Properties predicted by machine learning for possibly hypothetical materials:

According to ML-DFT-r2SCAN, Ca2NiAuN (space group P4/mmm) has an interband ε2 at 2 eV of 11.3. At the ML-r2SCAN+rVV10 shifted to the HSE06 gap level, Ba2CeThP4 (space group P2/m) shows a photon energy at which the direct absorption coefficient reaches 1 μm⁻¹ of 0.97 eV.